Values estimated by a neural network for materials that may not exist (not simulated directly)

[ML-r2SCAN] MnTi24Lu3Te8 (P-62m, No. 189): shear modulus = 55 GPa
[ML-r2SCAN+rVV10] Ba2Sc2SnAs2Se8 (Cmcm): hole mass = 0.53 m_e
[ML-r2SCAN with HSE06 band edges] La2W2O9 (P-1), Tm on W's site (remark: further charges may be stable; 4f levels left out): transition level above valence band (+1/0) = 1.13 eV
[ML-r2SCAN] V3S2 (R-3c, No. 167): plasma frequency = 2.32 eV